A fitted model's guesses (not simulated directly):

Compound & Functional & Remark & Elastic modulus [GPa] \\
\hline
glassy Al$_{0.45}$Y$_{0.42}$La$_{0.13}$O$_x$N$_y$ (N/(N+O) = 0.11) & ML-r²SCAN+rVV10 & a learned potential made the glass & 113 \\
amorphous Mg-Al-Si-O (cation ratio Mg:Al:Si = 56:32:12) & ML-r²SCAN+rVV10 & a learned potential made the glass & 124 \\
amorphous Al-Na-Mg-O (cation ratio Al:Na:Mg = 44:42:14) & ML-r²SCAN+rVV10 & a learned potential made the glass & 79 \\
amorphous In-Ba-Zn-Ga-O (cation ratio In:Ba:Zn:Ga = 59:19:14:8) & ML-r²SCAN+rVV10 & a learned potential made the glass & 81 \\
amorphous Zr$_{27.3}$Hf$_{11.2}$O$_{30.8}$N$_{30.8}$ & ML-r²SCAN+rVV10 & a learned potential made the glass & 154 \\
amorphous Ta67Si23Hf10 oxide & ML-r²SCAN+rVV10 & a learned potential made the glass & 86 \\
amorphous SiN$_{0.099}$ (ρ = 2.317 g/cm³) & ML-r²SCAN+rVV10 & a learned potential made the glass & 120 \\
amorphous nickel-cobalt-aluminum-phosphorus (41 at.% Ni, 17 at.% Co, 14 at.% Al and 28 at.% P) & ML-r2SCAN meta-GGA & a learned potential made the glass; the modulus is about 15% above a fully relaxed glass's & 144 \\
amorphous Ge-Mg-Si-O (cation ratio Ge:Mg:Si = 59:29:12) & ML-r²SCAN+rVV10 & a learned potential made the glass & 77 \\
amorphous Al$_{22.8}$Ti$_{8.8}$B$_{7.9}$Y$_{4.4}$O$_{28.1}$N$_{28.1}$ & ML-r²SCAN+rVV10 & a learned potential made the glass & 151 \\
amorphous Si-Li-O (cation ratio Si:Li = 74:26) & ML-r²SCAN+rVV10 & a learned potential made the glass & 66 \\
amorphous Y-Lu-Hf-O (cation ratio Y:Lu:Hf = 67:18:15) & ML-r²SCAN+rVV10 & a learned potential made the glass & 117 \\
amorphous Sb43As13Te39Si5 & ML-r²SCAN+rVV10 & a learned potential made the glass & 23 \\
amorphous Ti$_{29.8}$Y$_{9.9}$O$_{32}$N$_{28.3}$ & ML-r²SCAN+rVV10 & a learned potential made the glass & 145 \\
amorphous Ge/W-doped BaO (15 cation % Ge and 9 cation % W) & ML-r²SCAN+rVV10 & a learned potential made the glass & 41 \\
amorphous (Hf$_{0.49}$Zr$_{0.39}$Si$_{0.12}$)O$_{2}$ & ML-r²SCAN+rVV10 & a learned potential made the glass & 134 \\
amorphous iron-zirconium-boron (79 at.% Fe, 14 at.% Zr and 7 at.% B) & ML-r2SCAN meta-GGA & a learned potential made the glass; the modulus is about 15% above a fully relaxed glass's & 129 \\
amorphous Al-Ti-Ge-O (cation ratio Al:Ti:Ge = 57:31:12) & ML-r²SCAN+rVV10 & a learned potential made the glass & 135 \\
amorphous Nb-Hf-Y-Zr-O (cation ratio Nb:Hf:Y:Zr = 58:22:13:7) & ML-r²SCAN+rVV10 & a learned potential made the glass & 95 \\
amorphous germanium-arsenic-tellurium-selenium (35 at.% Ge, 15 at.% As, 17 at.% Te and 33 at.% Se) & ML-r²SCAN+rVV10 & a learned potential made the glass & 24 \\
amorphous IZO (Zn:In = 83:17) & ML-r²SCAN+rVV10 & a learned potential made the glass & 93 \\
amorphous antimony-nitrogen (94 at.% Sb and 6 at.% N, ρ = 2.503 g/cm³) & ML-r²SCAN+rVV10 & a learned potential made the glass & 48 \\
amorphous Si-La-Ti-O (cation ratio Si:La:Ti = 63:30:7) & ML-r²SCAN+rVV10 & a learned potential made the glass & 71 \\
amorphous Ge66Y34 oxide & ML-r²SCAN+rVV10 & a learned potential made the glass & 84 \\
amorphous antimony-phosphorus-tellurium (24 at.% Sb, 25 at.% P and 51 at.% Te) & ML-r²SCAN+rVV10 & a learned potential made the glass & 22 \\
amorphous Al-Mg-B-Ti-O (cation ratio Al:Mg:B:Ti = 69:15:9:7) & ML-r²SCAN+rVV10 & a learned potential made the glass & 136 \\
amorphous Al$_{28.7}$Hf$_{12}$Si$_{2.1}$O$_{28.6}$N$_{28.6}$ & ML-r²SCAN+rVV10 & a learned potential made the glass & 179 \\
amorphous aluminum-silicon-tellurium-selenium (16 at.% Al, 6 at.% Si, 40 at.% Te and 38 at.% Se) & ML-r²SCAN+rVV10 & a learned potential made the glass & 20 \\
amorphous Ge-Zn-In-O (cation ratio Ge:Zn:In = 38:36:26) & ML-r²SCAN+rVV10 & a learned potential made the glass & 87 \\
amorphous Ge8Te73Se19 & ML-r²SCAN+rVV10 & a learned potential made the glass & 18 \\
amorphous Sn54Mo25Zr21 oxide & ML-r²SCAN+rVV10 & a learned potential made the glass & 102 \\
amorphous indium-germanium-tellurium (27 at.% In, 33 at.% Ge and 40 at.% Te) & ML-r²SCAN+rVV10 & a learned potential made the glass & 36 \\